Ni on the Al site in Al<sub>2</sub>SnTe in I-42d, No. 122 was studied in ML-r²SCAN+rVV10, against HSE06's band edges, where its depth of the defect's deepest level from the nearer band edge equals 0.58 eV.
Within ML-r²SCAN+rVV10, against HSE06's band edges, interstitial H in Cd3BeTe4 in Pmn21 is found to have a depth of the defect's deepest level from the nearer band edge of 0.81 eV.
Within ML-r²SCAN, against HSE06's band edges, Ag on the La site in La<sub>2</sub>NHCl<sub>2</sub> in Ibam, No. 72 is found to have a depth of the defect's deepest level from the nearer band edge of 1.80 eV.
Within ML-r²SCAN+rVV10, against HSE06's band edges, interstitial C in In7AlSb8 in F-43m is found to have a depth of the defect's deepest level from the nearer band edge of 0.163 eV.
Within ML-r²SCAN, against HSE06's band edges, Te on the Th site in ordered Ba<sub>0.875</sub>Sr<sub>0.125</sub>ThO<sub>3</sub> in I4mm, No. 107 is found to have a depth of the defect's deepest level from the nearer band edge of 1.81 eV.
Within ML-r²SCAN, against HSE06's band edges, interstitial Ni in GaN in P63mc is found to have a depth of the defect's deepest level from the nearer band edge of 1.18 eV.
The Te interstitial in Zn<sub>2</sub>TiO<sub>4</sub> in Imma, No. 74 was studied in ML-r²SCAN, against HSE06's band edges, where its depth of the defect's deepest level from the nearer band edge equals 1.23 eV.
Within ML-r²SCAN, against HSE06's band edges, Co on the Y site in YSc<sub>3</sub>O<sub>6</sub> in Ia-3, No. 206 is found to have a depth of the defect's deepest level from the nearer band edge of 2.25 eV.
Fe on Sn's site in PdSn64 in R-3m was studied in ML-r²SCAN, against HSE06's band edges, where its depth of the defect's deepest level from the nearer band edge equals 0.162 eV.
Within ML-r²SCAN+rVV10, against HSE06's band edges, Ge on As's site in Al5As3S3 in P21 is found to have a depth of the defect's deepest level from the nearer band edge of 0.95 eV.
Ga on the Ge site in Ge<sub>3</sub>P<sub>4</sub> in P31c, No. 159 was studied in ML-r²SCAN, against HSE06's band edges, where its depth of the defect's deepest level from the nearer band edge equals 0.164 eV.
The Sb interstitial in zircon-type ZrSiO<sub>4</sub> was studied in ML-r²SCAN, against HSE06's band edges, where its depth of the defect's deepest level from the nearer band edge equals 2.76 eV.
Within ML-r²SCAN, against HSE06's band edges, the H interstitial in ScF<sub>3</sub> in Pnma, No. 62 is found to have a depth of the defect's deepest level from the nearer band edge of 2.48 eV.
The Ni interstitial in Mg<sub>2</sub>C in Fm-3m, No. 225 was studied in ML-r²SCAN, against HSE06's band edges, where its depth of the defect's deepest level from the nearer band edge equals 0.409 eV.
Within ML-r²SCAN, against HSE06's band edges, Ga on the C site in CO<sub>2</sub> in Ibam, No. 72 is found to have a depth of the defect's deepest level from the nearer band edge of 3.13 eV.
Within ML-r²SCAN+rVV10, against HSE06's band edges, interstitial Ni in NaCuTiS3 in Im-3 is found to have a depth of the defect's deepest level from the nearer band edge of 0.322 eV.
Within ML-r²SCAN, against HSE06's band edges, the H interstitial in Ra<sub>3</sub>Lu<sub>4</sub>O<sub>9</sub> in R-3, No. 148 is found to have a depth of the defect's deepest level from the nearer band edge of 1.39 eV.
Zn on the In site in In<sub>11</sub>Nb<sub>3</sub>O<sub>24</sub> in P4<sub>2</sub>/m, No. 84 was studied in ML-r²SCAN, against HSE06's band edges, where its depth of the defect's deepest level from the nearer band edge equals 1.23 eV.
In on the Ge site in ordered Cd<sub>0.5</sub>Zn<sub>0.5</sub>GeP<sub>2</sub> in I-4, No. 82 was studied in ML-r²SCAN, against HSE06's band edges, where its depth of the defect's deepest level from the nearer band edge equals 0.163 eV.
Within ML-r²SCAN, against HSE06's band edges, the Br interstitial in wurtzite-stannite Cu<sub>2</sub>MgSiS<sub>4</sub> is found to have a depth of the defect's deepest level from the nearer band edge of 1.14 eV.
Within ML-r²SCAN, against HSE06's band edges, Zn on As's site in InAl2As3 in Imm2 is found to have a depth of the defect's deepest level from the nearer band edge of 0.82 eV.
The Al interstitial in CuInSnSe<sub>4</sub> in I-4, No. 82 was studied in ML-r²SCAN, against HSE06's band edges, where its depth of the defect's deepest level from the nearer band edge equals 0.373 eV.
Cr on the Ti site in Ti<sub>2</sub>ON<sub>2</sub> in C2/m, No. 12 was studied in ML-r²SCAN, against HSE06's band edges, where its depth of the defect's deepest level from the nearer band edge equals 0.91 eV.
K on the Cd site in CdAlAsSe in R3m, No. 160 was studied in ML-r²SCAN+rVV10, against HSE06's band edges, where its depth of the defect's deepest level from the nearer band edge equals 0.81 eV.
Within ML-r²SCAN, against HSE06's band edges, the Zn interstitial in Ag<sub>2</sub>CuSbS<sub>4</sub> in I-42m, No. 121 is found to have a depth of the defect's deepest level from the nearer band edge of 0.231 eV.
Within ML-r²SCAN, against HSE06's band edges, interstitial C in AcAlO3 in Pnma is found to have a depth of the defect's deepest level from the nearer band edge of 2.81 eV.
Within ML-r²SCAN+rVV10, against HSE06's band edges, the H interstitial in Mg<sub>2</sub>CdSe<sub>3</sub> in Cc, No. 9 is found to have a depth of the defect's deepest level from the nearer band edge of 1.10 eV.
Within ML-r²SCAN+rVV10, against HSE06's band edges, S on the Se site in NaDySe<sub>2</sub> in R-3m, No. 166 (remark: 4f levels left out) is found to have a depth of the defect's deepest level from the nearer band edge of 0.383 eV.
Within ML-r²SCAN, against HSE06's band edges, Ti on the Nb site in CoNbO<sub>4</sub> in P2/c, No. 13 is found to have a depth of the defect's deepest level from the nearer band edge of 0.66 eV.
Within ML-r²SCAN, against HSE06's band edges, the Ge interstitial in Na<sub>2</sub>MgSbI in P4/nmm, No. 129 is found to have a depth of the defect's deepest level from the nearer band edge of 0.71 eV.
The Cu interstitial in PbBr<sub>2</sub> in P-3m1, No. 164 was studied in ML-r²SCAN+rVV10, against HSE06's band edges, where its depth of the defect's deepest level from the nearer band edge equals 0.87 eV.